Surrogate-model predictions

estimated r²SCAN+rVV10 gives Ir(100) covered by MoN(10-10) a work of separation of 4.39 J/m².
estimated r²SCAN+rVV10 predicts that LaSF(001) covered by Cu<sub>2</sub>WS<sub>4</sub>(001) has a work of separation of 0.26 J/m².
estimated r²SCAN+rVV10 predicts that P-6m2 NbN(10-10) on Cmcm CaTi2O4(010) has a work of separation of 2.36 J/m².
estimated r²SCAN+rVV10 gives ε-GaSe(0001) covered by Mg(10-11) (remark: this method failed a lab check: work of separation) a work of separation of 0.33 J/m².
estimated r²SCAN+rVV10 predicts that LaNi<sub>2</sub>(110) covered by Cu(110) has a work of separation of 3.56 J/m².
estimated r²SCAN+rVV10 gives Ti<sub>3</sub>Al(10-10) covered by TiSb<sub>2</sub>(112) a work of separation of 3.24 J/m².
estimated r²SCAN+rVV10 predicts that In(110) covered by FeNi<sub>3</sub>(100) has a work of separation of 2.64 J/m².
estimated r²SCAN+rVV10 predicts that the AlPO<sub>4</sub>(10−12) (berlinite type)–Au(111) interface (remark: this method failed a lab check: a work of adhesion's change between two substrates) has a work of separation of 0.33 J/m².
estimated r²SCAN+rVV10 gives Nb(110) on TiSi(110) (FeB structure) (remark: this method has passed no lab check, and failed one on pairs that react) a work of separation of 3.46 J/m².
estimated r²SCAN+rVV10 gives MnIr(112) covered by Ti<sub>2</sub>AlN(0001) a work of separation of 4.87 J/m².
estimated r²SCAN+rVV10 gives P42/mnm MoO2(101) on C2/m NbTe2(20-1) a work of separation of 0.72 J/m².
estimated r²SCAN+rVV10 gives Tl(0001) covered by MoSi<sub>2</sub>(001) a work of separation of 1.36 J/m².
estimated r²SCAN+rVV10 predicts that Cs<sub>2</sub>PbCl<sub>6</sub>(111) covered by TiSi<sub>2</sub>(010) [Fddd] (remark: this method failed a lab check: work of separation) has a work of separation of 1.42 J/m².
estimated r²SCAN+rVV10 gives P6/mmm HfB2(11-20) on Immm Li2PdO2(011) (remark: this method failed a lab check: work of separation) a work of separation of 1.53 J/m².
estimated r²SCAN+rVV10 predicts that Pm-3m FeCo(110) on Pbcm CaNb2O4(011) (remark: this method failed a lab check: work of separation) has a work of separation of 1.91 J/m².
estimated r²SCAN+rVV10 predicts that SrNb<sub>4</sub>O<sub>6</sub>(001) covered by CoSi(100) has a work of separation of 1.77 J/m².
estimated r²SCAN+rVV10 gives KHoS<sub>2</sub>(0001) covered by CeO<sub>2</sub>(111) a work of separation of 0.39 J/m².
estimated r²SCAN+rVV10 gives MgF<sub>2</sub>(110) covered by OsSb<sub>2</sub>(010) a work of separation of 0.35 J/m².
estimated r²SCAN+rVV10 gives the MgSiN<sub>2</sub>(100) (β-NaFeO2 type)–Ti(0001) interface (remark: this method failed its lab check) a work of separation of 3.04 J/m².
estimated r²SCAN+rVV10 gives P4/mbm Nb3Si2(110) on P4/mbm Mo3B2(100) a work of separation of 4.99 J/m².
estimated r²SCAN+rVV10 gives Ba<sub>3</sub>GeO(010) covered by BiO<sub>2</sub>(100) a work of separation of 2.36 J/m².
estimated r²SCAN+rVV10 gives CaNb<sub>2</sub>O<sub>4</sub>(010) covered by BaCu<sub>2</sub>O<sub>2</sub>(100) a work of separation of 1.22 J/m².
estimated r²SCAN+rVV10 predicts that Tb(10-11) covered by NiSi<sub>2</sub>(111) has a work of separation of 3.58 J/m².
estimated r²SCAN+rVV10 predicts that Cu3Au(111) on Ti-ended Ti2AlN(0001) (211 MAX structure) (remark: this method has passed no lab check, and failed one on pairs that react) has a work of separation of 4.27 J/m².
estimated r²SCAN+rVV10 gives Al(111) covered by Y<sub>4</sub>C<sub>5</sub>(010) a work of separation of 2.24 J/m².
estimated r²SCAN+rVV10 predicts that Fd-3m LuIr2(111) on Pnnm OsP2(001) (remark: this method failed a lab check: work of separation) has a work of separation of 3.65 J/m².
estimated r²SCAN+rVV10 predicts that CuBSe<sub>2</sub>(103) covered by Mo<sub>2</sub>GaC(0001) (remark: this method failed a lab check: work of separation) has a work of separation of 2.8 J/m².
estimated r²SCAN+rVV10 predicts that Sr<sub>3</sub>GaN<sub>3</sub>(0001) covered by hexagonal Si<sub>3</sub>N<sub>4</sub>(0001) has a work of separation of 3.15 J/m².
estimated r²SCAN+rVV10 predicts that Pm-3m CsPbCl3(100) on F-43m GaAs(100) has a work of separation of 0.65 J/m².
estimated r²SCAN+rVV10 predicts that Fm-3m Rb2PtCl6(100) on P43212 Y2Ge2O7(001) has a work of separation of 0.32 J/m².
estimated r²SCAN+rVV10 predicts that the C-terminated Ti<sub>3</sub>AlC(001) (antiperovskite type)–Ce(111) interface (remark: this method has passed no lab check, and failed one on pairs that react) has a work of separation of 2.72 J/m².
estimated r²SCAN+rVV10 predicts that HoTl(110) covered by NbRh<sub>3</sub>(111) has a work of separation of 3.45 J/m².